Tl9GdTe6 (thallium gadolinium telluride) in I4/m, tetragonal
functional: ML-DFT-r2SCAN
remark: without LO-TO splitting
highest zone-center phonon frequency: 113 cm⁻¹

KCdSb (potassium cadmium antimonide) in P4/nmm, tetragonal
functional: ML-r2SCAN+rVV10
mean electron effective mass: 0.190 electron masses

amorphous SiO2/HfO2 with a mixed-oxide dipole layer (50% Nd, 50% Li, 3.6×10¹⁴ cations/cm²)
functional: ML-DFT-r2SCAN
remark: a learned potential made the glass; this method failed a lab check; the HfO2 is largely crystalline
threshold shift: -0.751 V

CuScSi2O6 in C2/c, (11-1) surface
functional: ML-DFT-r2SCAN
ionization potential: 5.54 eV

junction between KTaO3 and SrZrO3 grown on SrTiO3(001)
functional: an ML model of a dielectric-dependent hybrid with spin–orbit coupling
remark: this method failed a lab check
hole barrier from the first layer into the second: 0.14 eV

K3MgCo2F9 in P4/mmm
functional: ML-DFT-HSE06
estimated band gap: 5.05 eV

monolayer WSSe (S side down) on TaN(110)
functional: ML-r2SCAN+rVV10
unrelaxed work of separation: 1.47 J/m²

ScNb3Ru4 in Pmmm, (201) surface
functional: ML-DFT-r2SCAN
work function: 3.99 eV

magnesium metasilicate (MgSiO3) in Pm-3m, cubic
functional: ML-DFT-r2SCAN
electronic permittivity: 3.55

Al–Sb–Te glass (3 at.% Al, 4 at.% Sb and 93 at.% Te)
functional: ML-r2SCAN+rVV10
remark: a learned potential made the glass
formation energy: 0.09 eV/atom

Hf9Cu8Ni3Pt20Rh11 in Pmmn
functional: ML-DFT-r2SCAN
plasma frequency: 2.83 eV

Ba7In6Mg3Pd3Sr2 in C2/m, monoclinic
functional: ML-DFT-r2SCAN
plasma frequency: 1.98 eV

TiCu2Al on H-terminated diamond(001)
functional: ML-DFT-r2SCAN
interface energy: 1.96 J/m²

Co14In9P14Si in P2_1, monoclinic
functional: ML-DFT-r2SCAN
formation energy: -0.34 eV per atom

In3SnI5 in P212121
functional: ML-r2SCAN+rVV10
bulk modulus: 15.2 GPa

PaSnCl6 in R-3
functional: ML-DFT-HSE06
estimated band gap: 2.99 eV